# A fitted model's guesses for materials that may not exist (not calculations)

Crystal  Symmetry  Case  Theory  Remark  Result
Mg0.7Sr0.3O/GaN stack  -  -  ML-r²SCAN with hybrid band edges  a learned potential made the glass; this method failed a lab check  conduction band offset (Mg0.7Sr0.3O1 relative to GaN) 1.15 eV
Ge53S26Se21 glass  -  -  ML-r²SCAN with HSE06's shift  a learned potential made the glass; this method failed a lab check  estimated optical gap E_opt from Tauc extrapolation 0.77 eV
SiMgOxNy glass (Si:Mg = 84:16, O:N = 27:73)  -  -  ML-r²SCAN+rVV10  a learned potential made the glass  ΔE_form -1.55 eV per atom
Na3Sr4Mo3F23  C2/m  -  ML-r²SCAN+U  -  hole eff. mass 26.0 m_e
stack with a mixed oxide of holmium (75%) and vanadium (25%) between amorphous SiO2 and amorphous HfO2  -  -  ML-r2SCAN meta-GGA  a learned potential made the glass; this method failed a lab check; the HfO2 is largely crystalline  threshold voltage shift ΔVth -0.262 V
Ga15Sb14Se30Si4Te37 glass  -  -  an ML model of a learned potential  -  mass density 5.12 g cm⁻³
Na2MgInH7  C2/c  -  ML-r²SCAN+rVV10  -  estimated VBM–CBM gap 3.36 eV
ZrAl3 (001)/K2Te (110) stack  -  -  ML-r²SCAN+rVV10 with HSE06 band edges  this method failed a lab check  electron barrier height 0.59 eV
ThPa2C2O3  R3m  -  ML-r2SCAN meta-GGA  -  ΔEf -2.48 eV per atom
Rb4U3Mo3O20  P1  -  ML-r2SCAN meta-GGA  -  bulk modulus B 29.7 GPa
LiFeSe2  Pmma  at 300 K  ML-r²SCAN+rVV10  -  lattice thermal conductivity without isotope scattering 3.7 W/m-K
SrGaSiRhO6  C2/c  Si(Ga) defect  ML-r²SCAN with HSE06 band edges  further charges may be stable  E(-1/0) - E_VBM 3.37 eV